Estimates, from a fitted model

# ML-estimated band gap E_g [eV]; ML-estimated thermal conductivity [W m⁻¹ K⁻¹]
Fe4Pb2O9F2 | 1.94 4.35
SnB0.2Au1.8O3F2 | 1.99 2.36
NaGeP | 1.25 4.08
Ge0.17Pb0.9Se0.83S0.1 | 0.48 0.496
Ti2MnEu2S6O | 1.23 1.14
RhSb0.7As0.3S | 1.06 7.8
P2RbS7Tb | 2.99 0.89
orthorhombic LaSCl0.92I0.08 (Pnma) | 3.53 1.20